Surrogate-model predictions

When the tantalum–phosphorus complex (Ta_Ga–P_N) in wurtzite gallium nitride (space group No. 186) is calculated with ML-HSE06, the binding energy Eb for P_N[0] + Ta_Ga[2+] -> (P_N-Ta_Ga)[2+] (energy cost of separating the pair) is 0.04 eV.
When the titanium–niobium complex (Ti_Ga–Nb_Ga) in monoclinic gallium oxide is calculated with ML-estimated HSE06, the binding energy Eb for Nb_Ga[+] + Ti_Ga[+] -> (Nb_Ga-Ti_Ga)[2+] (energy cost of separating the pair) is -0.29 eV.
When the zirconium–oxygen complex (Zr_Mo–O_S) in molybdenite (molybdenum disulfide) (space group No. 194) is calculated with ML-predicted HSE06, the binding energy Eb for neutral pair from neutral constituents (energy cost of separating the pair) is 0.38 eV.
When Be on Si's site next to Mo on Si's site in 4H-SiC (space group P63mc) is calculated with surrogate HSE06, the binding energy Eb for neutral pair from neutral constituents (energy cost of separating the pair) is 2.85 eV.
We ran ML-estimated HSE06 on the phosphorus–carbon complex (P_Al–C_O) in theta-alumina and found that its binding energy Eb for C_O[3+] + P_Al[2+] -> (C_O-P_Al)[5+] (energy cost of separating the pair) is -1.74 eV.
When the beryllium–boron complex (Be_La–B_La) in hexagonal lanthanum oxide is calculated with ML-predicted HSE06, the binding energy Eb for B_La[0] + Be_La[+] -> (B_La-Be_La)[+] (energy cost of separating the pair) is 0.86 eV.
When the hydrogen–selenium complex (H_i–Se_O) in α-quartz silica is calculated with ML-HSE06, the binding energy Eb for neutral pair from neutral constituents (energy cost of separating the pair) is 0.26 eV.
We ran estimated HSE06 on the cobalt–carbon complex (Co_i–C_Si) in silicon-I and found that its binding energy Eb for C_Si[0] + Co_i[0] -> (C_Si-Co_i)[0] (energy cost of separating the pair) is 0.08 eV.